Machine-learning estimates for known or invented materials.

* Mg₂BeO₃ (magnesium beryllium oxide) (Fdd2), Li_Mg defect, in the growth that favours it most: ML-r2SCAN with HSE06 band edges (remark: further charges may be stable) defect formation energy at mid-gap -0.3 eV